# Machine-learning estimates for real and hypothetical materials (not calculations)

ML-r²SCAN gives a dilute Al solute in Nb in P63/mmc a solution enthalpy referenced to the pure solute element of -0.86 eV.
ML-r²SCAN+rVV10 gives a (230) slab of orthorhombic Al1 Li2 P1 S4 in Pmn2₁ a γ_surf of 0.38 J/m^2.
ML-r²SCAN gives orthorhombic Ba1 Cu2 Ga3 in Cmcm a shear modulus of 46.0 GPa.
an ML model of a learned potential predicts that a-AlSiYOxNy (Al:Si:Y = 52:33:15, O:N = 75:25) has a specific mass of 3.26 g cm⁻³.
ML-r²SCAN+rVV10 gives P63/mmc Nb2AlC(0001) on P-43m Cu3TaSe4(100) (remark: this method failed a lab check) an interfacial work of separation of 2.26 J/m^2.
ML-r²SCAN gives orthorhombic Au3 Ba3 Zn1 in Imm2 an unscreened plasma frequency of 2.94 eV.
ML-r²SCAN gives monoclinic Cr5 Se4 Te4 in C2/m an enthalpy of formation of -0.61 eV atom⁻¹.
ML-r²SCAN gives a-B₉Ni₄P₆₅Y₂₂ (remark: a learned potential made the glass) a formation energy of -0.73 eV atom⁻¹.